Estimates from a network trained on simulations for materials that may not exist (not calculations).

| compound | theory | remark | n-type Schottky barrier [eV] |
|---|---|---|---|
| monolayer PtSe2 on Co(10-10) | ML-r2SCAN+rVV10 with HSE06 band edges | this method failed a lab check | 1.10 |
| monolayer PdSe2 on As(0001) | ML-r2SCAN+rVV10 with HSE06 band edges | this method failed a lab check | 0.87 |